# Output of a DFT surrogate (not first-principles results)

When NbCu5Pd2 (space group No. 139) is calculated with ML-DFT-r2SCAN, the N(EF) is 0.472 per eV per atom.
When RbLi6(BSe3)2F (space group Pnma) is calculated with ML-DFT-r2SCAN, the predicted Eg (direct) is 3.26 eV.
When NbZr (space group No. 123) is calculated with ML-DFT-r2SCAN, the unscreened intraband plasma energy is 6.62 eV.
When Ba2Sr3GaAl5 (space group No. 187) is calculated with ML-DFT-r2SCAN, the volume-normalized absorption cross section of a small nanosphere in water (400–700 nm) is 18.6 μm²/μm³.
When amorphous Ti0.56Pb0.23W0.21O1.98 is calculated with ML-r2SCAN+rVV10 (remark: a learned potential made the glass), the ⟨CN_cation⟩ is 5.60.
When the (110) surface of CaSnF6 (space group Fm-3m) is calculated with ML-DFT-r2SCAN, the average surface stress (fxx + fyy)/2 (positive in tension) is 0.20 N/m.
We ran ML-r2SCAN+rVV10 on CsPbBr3 (010) [Pnma] with a SiGe (110) [F-43m] overlayer and found that its minimum interfacial distance is 2.29 angstrom.
We ran ML-DFT-r2SCAN on Ca3VAl3 (space group No. 12) and found that its mean acoustic wave velocity is 3.63 km s⁻¹.
We ran ML-DFT-r2SCAN on Ta3AsTe3 (space group No. 176) and found that its unscreened intraband plasma energy is 1.71 eV.
When Pd5Se2 (space group No. 12) is calculated with ML-DFT-r2SCAN, the mean atomic volume is 16.5 A^3/atom.
We ran ML-r2SCAN shifted to the HSE06 gap on Li2Rh2US6 (space group No. 12) and found that its optical birefringence at 589 nm is 0.76.
We ran ML-DFT-r2SCAN on TiIr4Pt8 (space group I4/mmm) and found that its plasmonic quality factor −ε1/ε2 at 633 nm is 0.54.